Machine-learning estimates, not calculations

Hf-terminated SrHfO₃(101)–Al(001) interface; ML-predicted r²SCAN+rVV10 (remark: this method failed a lab check: a work of adhesion's change between two substrates); work of separation: 1.48 J/m²